At the ML-r2SCAN+rVV10 level, the (101) surface of Sr3TaF11 (space group Fmmm) (from the bulk band edges) shows an ionization energy of 9.0 eV.
According to ML-hybrid DFT (HSE06), the (1 1 0) surface plane of SrB4O7 (strontium tetraborate) (space group C2/c, No. 15) (from the bulk band edges) has an ionization energy of 7.4 eV.